However they are worded, all statements below give machine-learned estimates of the named method's results, not calculations or measurements. Some random noise has been added.

The predicted segregation energy (final minus initial energy as the dopant leaves the semiconductor interior for the best interface site) for a substitutional C atom in the interfacial region of VPt3/SiGe(001) (remark: an idealized interface), using surrogate r2SCAN, is about -0.2 eV.
Property: impurity-modified work of separation; system: the Tl(0001)/ζ-Fe2N-type Mo2C(110) stack with B at 1 monolayer coverage between the layers (remark: this method has passed no lab check, and failed one on pairs that react); surrogate r2SCAN+rVV10 value: 1.5 J/m².
With surrogate r2SCAN, the relaxed separation work (lower of the values for leaving the impurity on the film or on the substrate) for Zn(0001) bonded to β-NaFeO2-type LiGaO2(100) with an amount of B equivalent to 0.73 ML in between (remark: not checked against measurements) is 1.1 J/m2.
Next is a pair of adjacent defects in bixbyite Y2O3 comprising an interstitial S atom and interstitial O, where surrogate HSE06 puts the defect binding energy (pair and separate parts all uncharged, positive means bound) at about 1.62 eV.
